Rough figures, taken from calculations and perturbed at random.

For PdSe(001) [P4₂/mbc] with a Cu₂ZnGeSe₄(001) [I-42m] overlayer, the Ec(Cu₂ZnGeSe₄) - Ec(PdSe) at the approximate r²SCAN+rVV10 with HSE06 band edges level of theory is about 0.2 eV.
In the case of vacancy-assisted diffusion of substitutional Fe on Al sites in θ-Al₂O₃ (-3 charge state, unpaired electrons: 5), the upper bound on the 3D migration barrier from approximate r2SCAN is 3.03 eV.
Result for B on Si's site next to Ti on Hf's site in HfSiO4 (I41/amd), approximate PBE0 level, (2−/−) CTL above the VBM: 5.00 eV.
Going by approximate HSE06, the pair binding energy (energy cost of separating the pair) for neutral pair from neutral constituents for Sr on Hf's site next to Sr on Hf's site in HfO2 (Pca21) should be 0.9 eV.
Our approximate r²SCAN+rVV10 with HSE06 band edges estimate of the Ev(BiITe) - Ev(Mo₀.₅W₀.₅Se₂) for a MoₓW₁₋ₓSe₂ (x = 0.5)/BiITe heterobilayer (remark: this method failed a lab check: barrier for holes) is about -0.1 eV.
For the dopant–vacancy binding energy (positive for a bound pair) for vacancy-assisted diffusion of substitutional W on Cu sites in fcc Cu, the approximate r2SCAN value is 0.04 eV.
Our approximate HSE06 estimate of the metastable (−/0) CTL below the CBM for Ge replacing Si neighboring Ge replacing Si in quartz (SiO₂) (P3₂21) is 1.02 eV.
The entry for the C-doped Mo Σ9(114) GB (C at interstitial sites 1 and 3, loose host site vacant, 2× cell) records the approximate r2SCAN segregation energy per defect as about -0.89 eV.
The approximate HSE06 functional places the pair binding energy (energy cost of separating the pair) for neutral pair from neutral constituents for Te replacing As neighboring Te replacing As in B3 AlAs (remark: the host may rearrange around Te_As–Te_As(0)) at about -0.04 eV.
Within the approximate r²SCAN (VASP, on a learned potential's structure, cutoff ev: 450, mesh ang: 32) approximation, the segregation energy per defect for a Σ = 5 (210) boundary in iridium containing phosphorus in interstitial void 1 takes the value about -2.68 eV.
